# Approximate values from a learned model for materials that may not exist (not calculations)

[ML-r²SCAN] BiHoBa2O6 (No. 148) (remark: without LO-TO splitting): highest Γ-point phonon frequency = 699 cm-1
[ML-r2SCAN+U] MgAgF3 (No. 167) (remark: without LO-TO splitting): highest Γ-point phonon frequency = 518 cm-1
[ML-PBEsol] ThIn4SrN6 (No. 8) (remark: without LO-TO splitting): highest Γ-point phonon frequency = 633 cm-1
[ML-r²SCAN] VBiLa2S6 (No. 14) (remark: without LO-TO splitting): highest Γ-point phonon frequency = 335 cm-1
[ML-r²SCAN] HgGa2Sb2O7 (R32) (remark: without LO-TO splitting): highest Γ-point phonon frequency = 880 cm-1
[ML-r2SCAN+U] Co2GeP4O14 (No. 15) (remark: without LO-TO splitting): highest Γ-point phonon frequency = 1272 cm-1
[ML-r2SCAN+U] ZnGe2GaO6 (P1) (remark: without LO-TO splitting): highest Γ-point phonon frequency = 764 cm-1
[ML-r²SCAN] Co2MnNaRbPSe4 (No. 2) (remark: without LO-TO splitting): highest Γ-point phonon frequency = 388 cm-1
[ML-r²SCAN] MoNbTiO6 (No. 1) (remark: without LO-TO splitting): highest Γ-point phonon frequency = 792 cm-1
[ML-r²SCAN] LiSbS2 (R-3) (remark: without LO-TO splitting): highest Γ-point phonon frequency = 358 cm-1
[ML-r2SCAN+rVV10] FrH2 (I4/mmm) (remark: without LO-TO splitting): highest Γ-point phonon frequency = 1830 cm-1
[ML-r2SCAN+U] CoV2Cs2O2F8 (No. 14) (remark: without LO-TO splitting): highest Γ-point phonon frequency = 945 cm-1
[ML-r²SCAN] Zr2Se (No. 62) (remark: without LO-TO splitting): highest Γ-point phonon frequency = 246 cm-1
[ML-r2SCANh] Ca2PbSi3O9 (P-1) (remark: without LO-TO splitting): highest Γ-point phonon frequency = 1105 cm-1
[ML-r²SCAN] Ga2Sr3B2H12O3 (No. 82) (remark: without LO-TO splitting): highest Γ-point phonon frequency = 2566 cm-1
[ML-r²SCAN] Hf2Sc6NaN9 (No. 160) (remark: without LO-TO splitting): highest Γ-point phonon frequency = 689 cm-1